Surrogate-model predictions

compound & method & interface separation energy [J m-2] \\
\hline
Cmme Pb2OClF(010) on R-3m CuAlO2(01-12) & ML-predicted r2SCAN+rVV10 & 0.62 \\
monoclinic TaAs₂(201̄) on hexagonal Ho(101̄1) & ML-predicted r2SCAN+rVV10 & 3.25 \\
Fdd2 PtF4(010) on P63mc GaN(10-10) & ML-predicted r2SCAN+rVV10 & 1.43 \\
tetragonal MoSi₂(110) on tetragonal RuO₂(101) & ML-predicted r2SCAN+rVV10 & 2.88 \\